Properties predicted by machine learning for real and hypothetical materials

Calculations on the Cd0.625Zn0.375Se/Ga0.25Al0.75Sb heterojunction grown on InAs(001) with ML-HSE06 + SOC (remark: this method failed a lab check) yield a barrier height for electrons going from the first layer to the second layer of 1.08 eV.
Calculations on the Mg0.75Cd0.25S/Ga0.375Al0.625As heterojunction grown on Ge(110) with ML-HSE06 + SOC (remark: this method failed a lab check) yield a barrier height for electrons going from the first layer to the second layer of 0.28 eV.
Calculations on the Ge0.96875Si0.03125/Ge0.84375Si0.15625 heterojunction grown on Si0.75Ge0.25(001) with ML-HSE06 + SOC (remark: this method failed a lab check) yield a barrier height for electrons going from the first layer to the second layer of -0.05 eV.
With ML-HSE06 + SOC, we obtain for the Ge0.96875Si0.03125/Ge0.6875Si0.3125 heterojunction grown on Si0.25Ge0.75(001) (remark: this method failed a lab check) a barrier height for electrons going from the first layer to the second layer of -0.11 eV.
With ML-HSE06 + SOC, we obtain for the In0.0625Al0.0625Ga0.875P/Al0.875In0.125As heterojunction grown on GaAs(001) (remark: this method failed a lab check) a barrier height for electrons going from the first layer to the second layer of 0.08 eV.
With ML-HSE06 + SOC, we obtain for Zn0.3125Cd0.25Mg0.4375Se/AlAs0.1875Sb0.8125 on Zn0.125Cd0.875Se(001) (remark: this method failed a lab check) a barrier height for electrons going from the first layer to the second layer of 0.63 eV.
With ML-HSE06 + SOC, we obtain for the AlSb0.6875As0.3125/AlSb0.5625As0.4375 heterojunction grown on In0.232Ga0.768As(001) (remark: this method failed a lab check) a barrier height for electrons going from the first layer to the second layer of 0.01 eV.
With ML-HSE06 + SOC, we obtain for the Ge0.875Si0.125/GaP0.375As0.625 heterojunction grown on GaAs(001) (remark: this method failed a lab check) a barrier height for electrons going from the first layer to the second layer of 0.17 eV.
Calculations on the Ga0.625In0.375As/InP heterojunction grown on GaAs0.375Sb0.625(110) with ML-HSE06 + SOC (remark: this method failed a lab check) yield a barrier height for electrons going from the first layer to the second layer of 0.37 eV.
With ML-HSE06 + SOC, we obtain for the In0.6875Al0.3125As0.25Sb0.75/In0.25Al0.75As0.25Sb0.75 heterojunction grown on InP(001) (remark: this method failed a lab check) a barrier height for electrons going from the first layer to the second layer of 0.28 eV.
With ML-HSE06 + SOC, we obtain for the CdTe0.1875S0.8125/Al0.6875In0.3125As heterojunction grown on InP(001) (remark: this method failed a lab check) a barrier height for electrons going from the first layer to the second layer of 0.83 eV.
Calculations on the Si0.78125Ge0.125Sn0.09375/Ge0.15625Si0.84375 heterojunction grown on GaAs(001) with ML-HSE06 + SOC (remark: this method failed a lab check) yield a barrier height for electrons going from the first layer to the second layer of -0.19 eV.
Calculations on In0.75Al0.125Ga0.125P/GaSb on GaAs0.5P0.5(001) with ML-HSE06 + SOC (remark: this method failed a lab check) yield a barrier height for electrons going from the first layer to the second layer of -0.05 eV.
Calculations on the GaP0.3125As0.6875/In0.0625Al0.25Ga0.6875P heterojunction grown on In0.0625Ga0.9375As(001) with ML-HSE06 + SOC (remark: this method failed a lab check) yield a barrier height for electrons going from the first layer to the second layer of -0.13 eV.
With ML-HSE06 + SOC, we obtain for Hg0.0625Zn0.9375Te/Hg0.1875Mg0.8125Se on In0.875Ga0.125As(110) (remark: this method failed a lab check) a barrier height for electrons going from the first layer to the second layer of -0.86 eV.
Calculations on CdSe0.1875Te0.8125/CdSe0.5625Te0.4375 on CdTe(001) with ML-HSE06 + SOC (remark: this method failed a lab check) yield a barrier height for electrons going from the first layer to the second layer of -0.21 eV.